Surrogate-model predictions

Crystal	Space group	Case	Functional	Remark	Result
GeO2	P42/mnm	P migration by the interstitial mechanism, rutile, charge -1	surrogate r2SCAN	-	migration barrier 1.55 eV
WSe2	P63/mmc	Pd migration by the interstitial mechanism, bulk 2H, charge +2	ML-HSE06	-	migration barrier 1.2 eV
zinc telluride (ZnTe)	-	Zn-site W neighboring Zn-site B	ML-estimated HSE06	-	binding energy (positive means attraction) for neutral defects 0.8 eV
2H-tungsten disulphide	-	complex of a vacancy on the sulfur sublattice and a substitutional hafnium impurity at the tungsten site (V_S–Hf_W)	surrogate HSE06	-	binding energy (positive means attraction) for neutral defects 0.35 eV
corundum (aluminum oxide)	-	complex of a substitutional lanthanum impurity at the aluminum site and a substitutional gallium impurity at the oxygen site (La_Al–Ga_O)	ML-HSE06	shallow levels aren't counted	transition level (5+/3+) below Ec 6.32 eV
gallium(III) arsenide	-	chlorine–vacancy pair moving on the arsenic sublattice, q = +3	estimated HSE06	-	migration barrier 2.34 eV
indium(III) phosphide	-	complex of a substitutional niobium impurity at the indium site and a substitutional niobium impurity at the indium site (Nb_In–Nb_In)	estimated HSE06	shallow levels aren't counted	transition level (4+/3+) above Ev 0.09 eV
monoclinic HfO2	P21/c	As on O's site next to Sr on Hf's site	ML-HSE06	-	binding energy (positive means attraction) for As_O^••••• + Sr_Hf^× ⇌ (As_O–Sr_Hf)^••••• 3.28 eV
BN	F-43m	Fe on B's site next to interstitial B	ML-estimated HSE06	shallow levels aren't counted	double donor level (2+/+) above Ev 0.05 eV
fluorite calcium fluoride	-	complex of a substitutional silicon impurity at the calcium site and a substitutional germanium impurity at the calcium site (Si_Ca–Ge_Ca)	surrogate HSE06	shallow levels aren't counted	transition level (0/2-) above Ev 7.54 eV
silicon	-	complex of interstitial lithium and a substitutional boron impurity (Li_i–B_Si)	surrogate HSE06	-	binding energy (positive means attraction) for B_Si′ + Li_i^• ⇌ (B_Si–Li_i)^× 0.34 eV
aluminum arsenide	-	nitrogen–vacancy pair moving on the arsenic sublattice, q = +1	ML-predicted HSE06	-	migration barrier 2.74 eV
beta-gallium(III) oxide	-	complex of a substitutional titanium impurity at the gallium site and a substitutional silver impurity at the gallium site (Ti_Ga–Ag_Ga)	ML-predicted HSE06	shallow levels aren't counted	acceptor level (0/-) above Ev 1.53 eV
rhombohedral yttrium oxyfluoride	No. 166	interstitial calcium (Ca_i) diffusion, q = +2	ML-estimated r2SCAN	-	migration barrier 1.75 eV
rhombohedral lithium tantalate	No. 161	interstitial tungsten (W_i) diffusion, q = +3	ML-estimated r2SCAN	-	migration barrier 2.68 eV
diamond (carbon)	-	complex of a substitutional selenium impurity and a substitutional phosphorus impurity (Se_C–P_C)	surrogate HSE06	-	binding energy (positive means attraction) for P_C^× + Se_C^× + e⁻ ⇌ (P_C–Se_C)′ 1.8 eV
zinc(II) oxide	-	complex of a zinc interstitial and a substitutional aluminum impurity at the zinc site (Zn_i–Al_Zn)	surrogate HSE06	-	binding energy (positive means attraction) for neutral defects -0.68 eV
Sc2O3	Ia-3	As migration by the vacancy mechanism, bixbyite, on O's site, paired with a vacancy of O, charge +1	ML-HSE06	-	migration barrier 2.27 eV
zinc blende ZnS	No. 216	tellurium–vacancy pair moving on the sulfur sublattice, q = +1	estimated HSE06	-	migration barrier 2.5 eV
zinc blende Si0.5Ge0.5	-	complex of a vacancy on the silicon sublattice and a substitutional aluminum impurity at the germanium site (V_Si–Al_Ge), chemically ordered alloy	ML-HSE06	-	binding energy (positive means attraction) for Al_Ge′ + V_Si′ ⇌ (Al_Ge–V_Si)′′ 0.34 eV
rhombohedral LAO	No. 167	interstitial platinum (Pt_i) diffusion, q = +4	ML-estimated r2SCAN	-	migration barrier 2.79 eV
HfZrO4	Pc	La on Hf's site next to Li on Hf's site, an ordered alloy	ML-HSE06	-	binding energy (positive means attraction) for La_Hf′ + Li_Hf^× ⇌ (La_Hf–Li_Hf)′ 0.96 eV
4H-silicon carbide	No. 186	complex of interstitial cobalt and a substitutional iodine impurity at the silicon site (Co_i–I_Si)	ML-HSE06	shallow levels aren't counted	double donor level (2+/+) above Ev 1.72 eV
monoclinic zirconium dioxide	-	complex of a substitutional sulfur impurity at the oxygen site and a substitutional niobium impurity at the zirconium site (S_O–Nb_Zr)	estimated HSE06	shallow levels aren't counted	transition level (5+/3+) below Ec 3.93 eV